diamond (110) with an YGa₆ overlayer was studied in ML-r2SCAN with HSE06 band edges (remark: this method failed a lab check), where its n-type Schottky barrier height equals 4.3 eV.
GeTe (11-20) (R3m) covered by SrAg₅ (0001) (P6/mmm), lattice match 2 was studied in ML-r2SCAN+rVV10 with HSE06 band edges (remark: this method failed a lab check), where its n-type Schottky barrier height equals 0.5 eV.